## TlCaAl₃Si₅O₁₆ (P1̄)
ML-r²SCAN+U results
remark: without LO-TO splitting
highest Γ-point phonon frequency: 1182 cm^-1

## SrGeO₃/SrₓPb₁₋ₓTiO₃ (x = 0.5) heterojunction, strained to KNbO₃ (001)
an ML model of a dielectric-dependent hybrid + spin-orbit coupling results
remark: this method failed a lab check
valence band offset (SrGeO₃ relative to Sr₀.₅Pb₀.₅TiO₃): -0.84 eV

## PtGe₄ (Ccce)
ML-r2SCAN meta-GGA results
shear modulus G: 52 GPa

## BaPd3Si5 (P63mc), (10-10) surface
ML-r2SCAN meta-GGA results
E_ads(H) from r2SCAN: -0.57 eV